Machine-learning estimates, not calculations

crystal; symmetry; case; method; remark; result
beta-Si3N4; P63/m; complex of Ge at a Si site and a Na_Si substitution; ML-HSE06; shallow levels aren't counted; thermodynamic charge transition level (+1/0) from the valence band 0.39 eV
bixbyite In2O3; -; nearest-neighbour configuration of the S_O substitutional defect and substitutional Zr on the In site; ML-predicted HSE06; shallow levels aren't counted; energy of the +7/+5 transition above the valence band top 0.53 eV
diamond (C); -; one Hf atom in place of a host C atom with As occupying one C site as its nearest neighbour; ML-predicted HSE06; shallow levels aren't counted; transition level above valence band (+2/+1) 0.71 eV
zinc-blende InP; F-43m; F on the P sublattice next to the Ca_In substitutional defect; estimated HSE06; shallow levels aren't counted; ε(0/-1) referenced to the valence band edge 1.26 eV
4H-SiC; -; S on C's site next to S on C's site; surrogate HSE06; shallow levels aren't counted; thermodynamic charge transition level (+2/+1) from the valence band 2.72 eV
alpha-quartz SiO2; P3221; silver in place of one silicon atom paired with substitutional nitrogen on the oxygen sublattice; surrogate HSE06; shallow levels aren't counted; -3/-4 ionization level above the VBM 5.98 eV
monoclinic ZrO2; -; nearest-neighbor pair of an O interstitial and substitutional N on the O sublattice; surrogate HSE06; shallow levels aren't counted; +2/+1 charge-state transition energy above the VBM 2.12 eV
diamond cubic Si; Fd-3m; complex of a Ta_Si substitution and a carbon interstitial; ML-HSE06; shallow levels aren't counted; 0/-1 level, VBM-referenced 0.87 eV
wurtzite GaN; -; As in place of one N atom paired with Cu replacing a Ga atom; ML-predicted HSE06; shallow levels aren't counted; energy of the 0/-1 transition above the valence band top 1.4 eV
rutile SnO2; -; nearest-neighbor pair of a V_Sn vacancy and Lu on the Sn site; surrogate HSE06; shallow levels aren't counted; +1/0 charge-state transition energy above the VBM 0.78 eV
diamond-cubic Ge; Fd-3m; Li on Ge's site next to a vacancy of Ge; ML-predicted HSE06; shallow levels aren't counted; transition level for -2/-3 relative to the VBM 0.56 eV
cubic Y2O3; -; yttrium replacing an oxygen atom next to a beryllium interstitial; ML-predicted HSE06; shallow levels aren't counted; transition level above valence band (+7/+5) 1.87 eV
wurtzite AlN; P63mc; Na_Al substitutional defect directly beside La occupying one Al site; ML-estimated HSE06; shallow levels aren't counted; ε(+2/+1) referenced to the valence band edge 0.13 eV
α-Al2O3; -; Sn occupying one Al site immediately neighbouring substitutional Ge on the Al site; ML-HSE06; shallow levels aren't counted; transition level for 0/-2 relative to the VBM 6.16 eV
MgO; Fm-3m; Ba_Mg-Li_Mg complex; ML-estimated HSE06; shallow levels aren't counted; 0/-1 level, VBM-referenced 1.25 eV
crystalline InGaZnO4, with Ga and Zn ordered in rows; -; one F atom in an interstitial position adjacent to Y on the Zn sublattice; surrogate HSE06; shallow levels aren't counted; thermodynamic +1/0 level above the valence band 0.53 eV
monoclinic HfO2; -; Li_i defect adjacent to an interstitial Mn atom; ML-predicted HSE06; shallow levels aren't counted; (+4/+3) level measured from the valence band maximum 1.84 eV
β-Ga2O3; -; Cl on O's site next to interstitial N; ML-HSE06; shallow levels aren't counted; transition level above valence band (+3/+2) 0.74 eV
rutile GeO2; -; Sn_Ge substitutional defect and Mg occupying one Ge site side by side; estimated HSE06; shallow levels aren't counted; +1/0 thermodynamic level (from VBM) 0.19 eV
cubic BAs; F-43m; interstitial K immediately neighbouring P at a site normally held by B; ML-predicted HSE06; shallow levels aren't counted; +1/0 thermodynamic level (from VBM) 1.77 eV
HfZrO4; Pc; vacancy on the zirconium site beside nitrogen on the oxygen site, an ordered alloy; ML-predicted HSE06; shallow levels aren't counted; +1/0 ionization level above the VBM 2.3 eV
orthorhombic Si2N2O; -; Cu_Si-W_Si pair; ML-predicted HSE06; shallow levels aren't counted; E(-1/-2) − E_VBM 3.84 eV
hexagonal La2O3; -; Ti-on-La substitution with one F atom in an interstitial position as its nearest neighbour; ML-HSE06; shallow levels aren't counted; location of ε(-1/-2) above the valence band edge 4.56 eV
bromellite (BeO); -; Si_Be substitutional defect with substitutional B on the Be site as its nearest neighbour; surrogate HSE06; shallow levels aren't counted; ε(-4/-5) − E_V 9.41 eV